GeSeS (P4_2/nmc, #137), S vacancy (VS), Δμ at the growth limit of lowest defect ΔHf by ML-r2SCAN with HSE06 band edges (remark: further charges may be stable) => defect formation energy of the 0 charge state for EF at the valence band edge 1.03 eV
Ac2Se2Te (Pnma, #62), Se interstitial (Se_i), Δμ at the growth limit of lowest defect ΔHf by ML-r2SCAN+rVV10 with HSE06 band edges (remark: further charges may be stable) => defect formation energy of the 0 charge state for EF at the valence band edge 1.80 eV
Sr4Ta2O9 (P6_3/m, #176), N-on-O substitution (NO), Δμ at the growth limit of lowest defect ΔHf by ML-r2SCAN with HSE06 band edges (remark: further charges may be stable) => defect formation energy of the 0 charge state for EF at the valence band edge 2.10 eV
NaGaTeSe (Cc), Se vacancy, in the growth that favours it most by ML-r2SCAN+rVV10 with HSE06 band edges (remark: further charges may be stable) => defect formation energy of the 0 charge state for EF at the valence band edge 1.50 eV